Estimates, from a fitted model

For each compound: ML-estimated formation energy [eV/atom]; ML-estimated Debye temperature [K]; ML-estimated total thermal conductivity [W/(m K)]; ML-estimated modulus of rigidity [GPa]
MoFe3N3 | -0.34 534 7.0 107
Ca3Al4 | -0.32 425 28 32.5
F5W | -2.57 221 2.2 13.5
Y2CdO4 | -3.18 399 5.0 51
PdGa2 | -0.51 247 54 26.5
CrPrCl6 | -2.00 224 1.0 13.7
DySbO4 | -2.69 422 5.6 70
K8GeSe6 | -1.24 182 0.9 8.4
In3TlO5 | -1.69 314 3.3 43.5
BeSeO4 | -1.54 399 11 28.8
CdN | 0.41 291 7.8 42.7
YBi3 | -0.52 127 17 13.7
NdCoO2.6865S0.2985 | -2.56 397 2.4 56
FeAg2GeSe4 | -0.29 190 0.55 15.9
Bi2O2CN2 | -0.55 233 1.6 29.3
Li3I3N | -1.01 151 0.77 7.5